(001)-oriented Cu2RaTe2 surface (space group I4/mmm, tetragonal); ML-r²SCAN; ionization energy: 1.72 eV
Ac2NTe (space group P4/nmm), (001) surface; ML-r²SCAN; surface energy: 0.33 J/m2